Every entry in this file is a machine-learned estimate of what the listed functional would return, not a calculated or measured result. Some random noise has been added.

With estimated HSE06, the neutral-state binding energy for the nearest-neighbour pair of Si occupying one O site and the Br-on-O substitution in HfO2 (Pca21) is 1.9 eV.
The pairing energy (isolated neutral defects minus neutral pair, positive if bound) obtained with estimated HSE06 for TiO2 (P42/mnm) containing substitutional Ag on the Ti site and an empty Ti lattice site as nearest neighbours is about -0.63 eV.
The binding energy (separated minus paired, all defects neutral) that estimated HSE06 assigns to a pair of adjacent defects in germanium comprising a single Sr atom replacing Ge and a single Cd atom replacing Ge is 1.6 eV.
Density functional theory with estimated r2SCAN puts the relaxed work of separation (cost per unit area of detaching the film, with the impurity on the more favourable face) for the NiAl(110)/Y-ended YB2(11-21) (aluminium diboride structure) boundary decorated with 0.21 ML of F (remark: not checked against measurements) at 1.07 J/m².
